Task: estimate the ML-r²SCAN result for Mn at infinite dilution in Fe in P4132.
Answer: solution energy referenced to the solute's elemental chemical potential 0.23 eV

Task: estimate the ML-r²SCAN result for RbLiPuZrB2O8 in R-3.
Answer: εs 11.9

Q: What does ML-r²SCAN+rVV10 give for melt-quenched amorphous Si0.64Y0.19Al0.17O1.37N0.3 (remark: a learned potential made the glass)?
A: The per-atom formation energy is -2.80 eV/atom.

Task: estimate the ML-r²SCAN result for the neutral point defect Va_O in Al2 Nb1 O6 Ru1 in P21/c (O-rich regime).
Answer: E_f 5.05 eV

Q: What does ML-HSE06 give for C13H12F2O4 in P21?
A: The predicted VBM–CBM gap is 4.58 eV.

Q: What does an ML model of a learned potential give for melt-quenched amorphous Ga50Te29Si21?
A: The mass density is 4.78 g/cm3.

Q: What does ML-r²SCAN+rVV10 give for melt-quenched amorphous Se38Sb37As14Ge11 (remark: a learned potential made the glass)?
A: The mass density is 5.26 g/cm3.

Q: What does ML-HSE06+SOC give for MgS1−xSex (x = 0.875)/AlxGa1−xSb (x = 0.6875) on a (001) GaSb substrate (remark: this method failed a lab check)?
A: The valence band step from Al0.6875Ga0.3125Sb to MgS0.125Se0.875 is -2.16 eV.

Task: estimate the ML-r²SCAN+rVV10 result for melt-quenched amorphous Te45Ge30P25 (remark: a learned potential made the glass).
Answer: per-atom formation energy 0.11 eV/atom

Task: estimate the ML-r²SCAN result for Ca1 Ga1 Pt3 in I4mm.
Answer: predicted VBM–CBM gap 0.00 eV

Task: estimate the ML-r²SCAN+rVV10 result for melt-quenched amorphous Se63Ge22Si15 (remark: a learned potential made the glass).
Answer: per-atom formation energy -0.28 eV/atom

Task: estimate the ML-r²SCAN+rVV10 result for Mo(110)/HfGeO4(001) (scheelite structure) (remark: this method failed a lab check).
Answer: ideal work of separation (W_sep) 2.24 J/m2

Q: What does ML-r²SCAN give for a (011)-oriented O48 Sb7 Ti8 Tl1 V8 surface in P1?
A: The specific surface energy is 0.64 J/m2.

Task: estimate the ML-r²SCAN, quasi-harmonic to first order result for Ba1 O6 S1 Te1 in P212121.
Answer: average linear CTE at 300 K (r2SCAN) 16.9 10⁻⁶/K

Task: estimate the ML model of a learned potential result for amorphous Al64Si26Sr10 oxynitride with 15% N.
Answer: mass density 3.01 g/cm3

Task: estimate the ML-r²SCAN result for YPd3/GaAs(001).
Answer: energy per unit interface area 0.28 J/m2